Machine-learning estimates (not calculations):

At the ML-r2SCAN+rVV10 level, the (103) surface of Ca2Ga2Al5 (P4/mmm) shows a work function Φ of 3.8 eV.
At the ML-r2SCAN+rVV10 level, a (105)-oriented surface of Cr2BaSb2Te6As2 (I4/mmm) shows a work function Φ of 4.5 eV.
According to ML-r2SCAN meta-GGA, the (001) surface of Sr3Pd4Zn4 (Immm) has a work function Φ of 2.9 eV.
According to ML-DFT (PBEsol), a (331)-oriented surface of Y-Pt-Sn compound YPt2Sn (Fm-3m) has a work function Φ of 3.8 eV.
At the ML-r2SCAN meta-GGA level, a (001)-oriented surface of tungsten phosphide W2P (P2/m) shows a work function Φ of 4.9 eV.
At the ML-DFT (PBEsol) level, a (10-11)-oriented surface of zirconium gallium rhenium silicide Zr12Ga3ReSi12 (R3) shows a work function Φ of 4.1 eV.
According to ML-r2SCAN meta-GGA, a (310)-oriented surface of Zr6Zn3Si4Pd2 (P4/mbm) has a work function Φ of 4.0 eV.
According to ML-r2SCAN+rVV10, a (0001)-oriented surface of titanium tantalum sulfide TiTa3S6 (P63/mcm) has a work function Φ of 3.2 eV.
At the ML-r2SCAN+rVV10 level, a (001)-oriented surface of Ru-Ga compound Ru2Ga (Pnma) shows a work function Φ of 4.7 eV.
At the ML-r2SCAN meta-GGA level, the (111) surface of CaNbPtRh4 (C2/m) shows a work function Φ of 3.7 eV.
According to ML-r2SCAN+rVV10, a (101)-oriented surface of scandium gallium oxide Sc4Ga2O (I4/mmm) has a work function Φ of 3.0 eV.
At the ML-r2SCAN meta-GGA level, the (101) surface of NiPdSe4 (P2/m) shows a work function Φ of 5.4 eV.
At the ML-r2SCAN meta-GGA level, the (011) surface of Y6Cu2Au (Immm) shows a work function Φ of 3.3 eV.
According to ML-r2SCAN+rVV10, a (100)-oriented surface of zirconium oxide Zr5O2 (C2/c) has a work function Φ of 3.2 eV.
According to ML-DFT (PBEsol), a (331)-oriented surface of Ta-W-Cr-Mn compound TaWCrMn (F-43m) has a work function Φ of 4.4 eV.
According to ML-DFT (PBEsol), a (20-1)-oriented surface of DyPoSbAsW (C2/m) has a work function Φ of 4.4 eV.